To the reader: each result here is what a machine-learned model estimates the named functional would give, not a calculation or measurement. Some random noise has been added.

Here the neutral-interstitial binding energy for the complex formed when a single O interstitial joins a complex of one vacancy and four B on adjoining lattice sites in diamond-cubic germanium is given by ML-predicted HSE06 as 2.4 eV.
ML-predicted HSE06 puts the E_bind (neutral defects, positive = bound) for Ga on Si's site next to Na on Si's site in zinc-blende SiGe (F-43m, an ordered alloy) at 0.33 eV.
The ML-predicted HSE06 data give the binding energy (positive if they attract) (between neutral defects) for Co on Ge's site next to Fe on Ge's site in diamond-cubic Ge (Fd-3m) as about 0.8 eV.
The value we adopt for the ML-predicted HSE06 interstitial trapping energy of a dopant-vacancy complex of composition Sn4V in Si-I with the Cr_i defect attached (remark: all defects neutral) is 1.6 eV.
The ML-predicted HSE06 prediction for the E$_{b}$ (isolated defects minus complex) for neutral pair from neutral constituents of the ($\mathrm{F_{Si}}$ + $\mathrm{Ta_{Si}}$) complex in zinc blende SiGe (F$\bar{4}$3m, long-range-ordered alloy) is 2.1 eV.
The binding energy Eb (energy released on pairing) for neutral pair from neutral constituents for the Fe_i–Pt_i pair in Si, according to ML-predicted HSE06, is about 1.4 eV.
[ML-predicted HSE06] The total vacancy-dopant binding energy for the vacancy-centred Sb2AlV cluster in diamond cubic silicon (Fd-3m) (remark: all defects neutral) is 4.78 eV.
The short answer is that the ML-predicted HSE06 binding energy (positive if they attract) (between neutral defects) for As on Ge's site next to N on Si's site in zinc-blende SiGe (F-43m, an ordered alloy) is 1.9 eV.
Note on substitutional silver complexed with interstitial lithium in diamond cubic elemental silicon: binding energy (positive if they attract) (between neutral defects) with ML-predicted HSE06 is 1.1 eV.
Based on ML-predicted HSE06, the binding energy (positive if they attract) (between neutral defects) for a defect pair of an Au-for-Si substitution and interstitial vanadium in zincblende Si0.5Ge0.5 (an ordered alloy) is estimated at 1.62 eV.
